## monoclinic TaCaNa₅P₄ [Cc, no. 9], P vacancy, at the chemical potential limit most favorable to the defect
ML-r²SCAN with HSE06 band edges results
remark: further charges may be stable
formation energy with the Fermi level at midgap: 1.43 eV

## LiTaSe2 [P63/mmc]
ML-r²SCAN and r²SCAN+rVV10 results
static relative permittivity: 15.6

## trigonal Mg₂AsI [P3m1, no. 156]
ML-DFT (r2SCAN) results
average LTC at 300 K excluding isotope scattering, from r2SCAN Boltzmann transport calculations: 3.3 W m-1 K-1

## CuGa3Se5 [P1]
ML-hybrid DFT (HSE06) results
estimated VBM–CBM gap: 1.85 eV

## InAs/In₀.₁₈₇₅Al₀.₈₁₂₅As₀.₃₁₂₅Sb₀.₆₈₇₅ heterojunction, (001) orientation, at the in-plane lattice constant of InP
ML-HSE06 + SOC results
remark: this method failed a lab check
conduction band offset ΔEc (positive if lower in the first layer): 1.10 eV

## Ir(001) in contact with TiSi-terminated Ti₅Si₃(101̄1)
ML-r²SCAN+rVV10 results
remark: this method failed a lab check
separation work: 5.51 J m-2

## NbTiCo [Fddd]
ML-DFT (r2SCAN) results
formation energy from the elements: -0.15 eV atom⁻¹

## cubic Ga₇In₄Ge₆ [Im3̄m, no. 229]
ML-r²SCAN, quasi-harmonic to first order results
αV/3 at 300 K (r2SCAN): 22.8 ppm/°C

## ErAu₂/Si(110) contact
ML-DFT (r2SCAN) results
interfacial energy γ: 0.82 J m-2

## cubic LaPd₃(111) on top of hexagonal BeO(0001)B, lattice match 2
ML-r²SCAN+rVV10 results
remark: this method failed a lab check
ideal work of separation (W_sep): 1.49 J m-2

## Rb2UO4 [I4/mmm], interstitial Rb
ML-hybrid DFT (HSE06) results
remark: further charges may be stable
trap level Et − Ev (+/0): 2.97 eV

## SiC(100) [F4̄3m] on top of cubic InAs(110)
ML-r²SCAN+rVV10 results
remark: this method failed a lab check
ideal work of separation (W_sep): 2.73 J m-2

## LiPaO3 [Pm-3m]
ML-r²SCAN, averaged at 300 K, over all directions results
average hole effective mass: 0.84 m_0

## IrTi8Nb8Sb7O48 [P1], (010) surface
ML-DFT (r2SCAN) results
γ_surf: 0.84 J m-2

## Sr2BRh2 [Cmce], (010) surface
ML-DFT (r2SCAN) results
γ_surf: 0.61 J m-2

## glassy BaO-La₂O₃-Nb₂O₅ (15.7 mol% La₂O₃ and 15 mol% Nb₂O₅, balance BaO)
ML-DFT (r2SCAN) results
remark: a learned potential made the glass
static k value: 17.9